Calculated results with some random noise added

{"compound": "monoclinic hafnium oxide", "system": "S-F pair (S(O)–F(O))", "method": "approximate HSE", "remark": "a level of F_O–S_O may be missing", "E_c − ε(+3/+1) [eV]": 3.2}
{"compound": "BN", "space_group": "F-43m", "system": "Be on B's site next to interstitial H", "method": "approximate HSE", "E_c − ε(0/-2) [eV]": 1.32}
{"compound": "zinc-blende Si0.5Ge0.5", "system": "vacancy-Sn pair (V(Ge)–Sn(Ge)), atomically ordered alloy", "method": "approximate HSE", "remark": "Sn_Ge–v_Ge(0) can rearrange into a lower defect; Sn_Ge–v_Ge(-1) can rearrange into a lower defect", "E_c − ε(0/-1) [eV]": 0.37}
{"compound": "alpha-alumina", "system": "Y-Si pair (Y(Al)–Si(Al))", "method": "approximate HSE", "remark": "Si_Al–Y_Al(-3) may not be converged; some electrons of Si_Al–Y_Al(-3) may be the host's own", "E_c − ε(-1/-3) [eV]": 0.57}
{"compound": "β-Si3N4", "space_group": "P63/m", "system": "Ge on Si's site next to a vacancy of N", "method": "approximate HSE", "E_c − ε(-1/-2) [eV]": 0.87}
{"compound": "cubic indium oxide", "system": "vacancy-Sn pair (V(O)–Sn(In))", "method": "approximate HSE", "E_c − ε(+3/+1) [eV]": 0.58}
{"compound": "4H-silicon carbide", "space_group": "P6_3mc, no. 186", "system": "C-Sc pair (C(i)–Sc(Si))", "method": "approximate HSE", "E_c − ε(+1/0) [eV]": 1.57}
{"compound": "ordered Hf0.5Zr0.5O2", "space_group": "Pc, no. 7", "system": "Y-Al pair (Y(Zr)–Al(Hf)), atomically ordered alloy", "method": "approximate HSE", "remark": "the host may rearrange around Al_Hf–Y_Zr(0)", "E_c − ε(0/-2) [eV]": 3.82}